compound; functional; remark; Young's modulus [GPa]
melt-quenched amorphous B0.8Y0.14Al0.06OxNy (N/(N+O) = 0.37); ML-r2SCAN+rVV10; a learned potential made the glass; 85
a-B12Ni88; ML-r2SCAN; "a learned potential made the glass; the modulus is about 15% above a fully relaxed glass's"; 126
melt-quenched amorphous Al0.48Si0.35Ta0.17O1.845; ML-r2SCAN+rVV10; a learned potential made the glass; 94
melt-quenched amorphous Sb26Si46Te28; ML-r2SCAN+rVV10; a learned potential made the glass; 39.4